Machine-learning estimates, not calculations

crystal & space group & system & method & remark & result \\
\hline
gallium mononitride & - & substitutional Br on the N site paired with substitutional P on the N site & surrogate DFT-HSE06 & shallow levels aren't counted & (0/2+) transition level above the valence band 2.87 eV \\
2H-molybdenum(IV) sulfide & P63/mmc & substitutional Re on the Mo site paired with an interstitial Ni atom & surrogate DFT-HSE06 & - & E_b for (Re_Mo-Ni_i)^{+} formed from Re_Mo^{+} + Ni_i^{0} (positive if bound) -0.04 eV \\
2H-WSe2 & P63/mmc & Ti on W's site next to interstitial H & ML-estimated DFT-HSE06 & - & E_b for (Ti_W-H_i)^{0} formed from Ti_W^{-} + H_i^{+} (positive if bound) 0.65 eV \\
Sc2O3 & Ia-3 & Bi migration by the interstitial mechanism, bixbyite, charge +5 & estimated DFT-HSE06 & - & migration barrier 2.45 eV \\
bixbyite In2O3 & Ia-3 & Ge on In's site next to P on In's site & ML-estimated DFT-HSE06 & - & E_b for (Ge_In-P_In)^{+} formed from Ge_In^{+} + P_In^{0} (positive if bound) 0.36 eV \\
Si & Fd-3m & H migration by the vacancy mechanism, diamond-cubic, on Si's site, paired with a vacancy of Si, charge +1 & ML-DFT-r2SCAN & - & migration barrier 1.52 eV \\
CuAu-I ordered InGaAs2 & - & As vacancy paired with an interstitial Co atom, long-range-ordered alloy & surrogate DFT-HSE06 & - & E_b for (V_As-Co_i)^{+} formed from V_As^{+} + Co_i^{+} + e⁻ (positive if bound) 0.36 eV \\
alpha-aluminium oxide & - & substitutional Re on the Al site paired with substitutional Y on the Al site & ML-estimated DFT-HSE06 & - & E_b for Fermi level at the valence band maximum (positive if bound) -0.33 eV \\
gallium monoarsenide & - & As-vacancy-assisted migration of As-site Si, charge state 0 & estimated DFT-r2SCAN & - & migration barrier 2.6 eV \\
ceria (cerium(IV) oxide) & - & substitutional Al on the Ce site paired with substitutional As on the O site & estimated DFT-HSE06 & - & E_b for (Al_Ce-As_O)^{4+} formed from Al_Ce^{-} + As_O^{5+} (positive if bound) 3.02 eV \\
baddeleyite-type hafnium dioxide & - & interstitial Cu atom paired with the O self-interstitial & surrogate DFT-HSE06 & - & E_b for Fermi level in the middle of the gap (positive if bound) 1.04 eV \\
β-trisilicon tetranitride & P63/m & substitutional In on the Si site paired with substitutional Sr on the Si site & estimated DFT-HSE06 & shallow levels aren't counted & (3-/2-) triple acceptor level above the valence band 2.88 eV \\
alpha-quartz SiO2 & P3221 & C on Si's site next to interstitial Be & surrogate DFT-HSE06 & - & E_b for neutral defects (positive if bound) 2.16 eV \\
4H-SiC & P63mc & Pt on Si's site next to Sb on C's site & ML-estimated DFT-HSE06 & - & E_b for (Pt_Si-Sb_C)^{0} formed from Pt_Si^{-} + Sb_C^{+} (positive if bound) 1.2 eV \\
h-boron nitride & - & substitutional Be on the B site paired with substitutional Sc on the B site & ML-predicted DFT-HSE06 & - & E_b for neutral defects (positive if bound) 1.09 eV \\
gallium(III) antimonide & - & substitutional S on the Sb site paired with an interstitial H atom & surrogate DFT-HSE06 & - & E_b for (S_Sb-H_i)^{2+} formed from S_Sb^{+} + H_i^{+} (positive if bound) 0.39 eV \\
ZnTe & F-43m & Cl on Te's site next to interstitial Mn & ML-DFT-HSE06 & shallow levels aren't counted & (-/0) acceptor level above the valence band 1.92 eV \\
indium monophosphide & - & substitutional F on the P site paired with substitutional Mo on the In site & surrogate DFT-HSE06 & shallow levels aren't counted & (+/2+) double donor level above the valence band 0.56 eV \\
zinc-blende SiGe & - & substitutional C on the Si site paired with substitutional Pd on the Si site, long-range-ordered alloy & estimated DFT-HSE06 & shallow levels aren't counted & (-/0) acceptor level above the valence band 0.52 eV \\
zinc monoxide & - & interstitial Cu atom paired with an interstitial F atom & estimated DFT-HSE06 & shallow levels aren't counted & (0/+) donor level below the conduction band 1.12 eV \\
hafnium zirconate & Pc & substitutional Si on the O site paired with an interstitial Cu atom, long-range-ordered alloy & ML-estimated DFT-HSE06 & shallow levels aren't counted & (3+/5+) transition level above the valence band 2.63 eV \\
sinoite (disilicon dinitride oxide) & - & interstitial Fe atom paired with an interstitial Na atom & ML-predicted DFT-HSE06 & - & E_b for neutral defects (positive if bound) 0.97 eV \\
monoclinic zirconium oxide & P21/c & substitutional S on the O site paired with an interstitial N atom & ML-predicted DFT-HSE06 & - & E_b for (S_O-N_i)^{8+} formed from S_O^{6+} + N_i^{2+} (positive if bound) -1.35 eV \\
cadmium(II) telluride & - & interstitial C diffusion, charge state 0 & estimated DFT-r2SCAN & - & migration barrier 0.69 eV \\